# Values estimated by a neural network for materials that may not exist

PrYSe$_{3}$ (space group P2$_{1}$/m), native Se interstitial, at the allowed chemical potentials that minimize its formation energy; ML-r2SCAN+rVV10 with HSE06 band edges (remark: further charges may be stable); formation energy for E$_{F}$ in the middle of the band gap 1.6 eV
HoPO4 (space group I41/amd), interstitial Ho, in the growth that favours it most; ML-r2SCAN with HSE06 band edges (remark: further charges may be stable); formation energy for E$_{F}$ in the middle of the band gap 6.2 eV
In2Se2S (space group I41md), Mg on In's site, in the growth that favours it most; ML-r2SCAN+rVV10 with HSE06 band edges (remark: further charges may be stable); formation energy for E$_{F}$ in the middle of the band gap 0.9 eV
orthorhombic calcium bismuth tantalate, Ga at the Bi position, at the allowed chemical potentials that minimize its formation energy; ML-r2SCAN with HSE06 band edges (remark: further charges may be stable); formation energy for E$_{F}$ in the middle of the band gap 1.6 eV